Surrogate-model predictions for known or invented materials (not calculations).

With ML-r2SCAN with HSE06 band edges, we obtain for the interface between TiNi and SiGe(110) (remark: this method failed a lab check) a barrier height ΦBn of 0.54 eV.
With ML-r²SCAN, we obtain for amorphous Ge59Se30Te11 (remark: a learned potential made the glass) a dielectric constant κ (static) of 24.0.